Approximate values from a learned model for real and hypothetical materials:

We ran ML-r2SCAN+rVV10 on 2L-Ge(OH)2 (remark: this method failed a lab check) and found that its work of separation is 0.476 J/m^2.

When bilayer AgNbP2Se6 is calculated with ML-r2SCAN+rVV10 (remark: this method failed a lab check), the work of separation is 0.275 J/m^2.

When 2L-PtOBr2 is calculated with ML-r2SCAN+rVV10 (remark: this method failed a lab check), the work of separation is 0.255 J/m^2.

When 2L-ZrMnSeO6 is calculated with ML-r2SCAN+rVV10 (remark: this method failed a lab check), the work of separation is 0.430 J/m^2.

We ran ML-r2SCAN+rVV10 on bilayer Ca2CuO2Br2 (remark: this method failed a lab check) and found that its work of separation is 0.274 J/m^2.

When bilayer FrF(H2O)2 is calculated with ML-r2SCAN+rVV10 (remark: this method failed a lab check), the work of separation is 0.542 J/m^2.

We ran ML-r2SCAN+rVV10 on 2L-Mg(OH)2 (remark: this method failed a lab check) and found that its work of separation is 0.553 J/m^2.

When 2L-P2Te3 is calculated with ML-r2SCAN+rVV10 (remark: this method failed a lab check), the work of separation is 0.329 J/m^2.

When 2L-Nb2S is calculated with ML-r2SCAN+rVV10 (remark: this method failed a lab check), the work of separation is 0.554 J/m^2.

When 2L-CrAgNb2Se6 is calculated with ML-r2SCAN+rVV10 (remark: this method failed a lab check), the work of separation is 0.373 J/m^2.

When 2L-TaTe2 is calculated with ML-r2SCAN+rVV10 (remark: this method failed a lab check), the work of separation is 0.413 J/m^2.

We ran ML-r2SCAN+rVV10 on 2L-MoCu2S4 (remark: this method failed a lab check) and found that its work of separation is 0.282 J/m^2.

When 2L-NiBr2 is calculated with ML-r2SCAN+rVV10 (remark: this method failed a lab check), the work of separation is 0.220 J/m^2.

When 2L-BaSbSe2F is calculated with ML-r2SCAN+rVV10 (remark: this method failed a lab check), the work of separation is 0.332 J/m^2.

When bilayer VPd2Te3 is calculated with ML-r2SCAN+rVV10 (remark: this method failed a lab check), the work of separation is 0.427 J/m^2.

When 2L-OsNI is calculated with ML-r2SCAN+rVV10 (remark: this method failed a lab check), the work of separation is 0.320 J/m^2.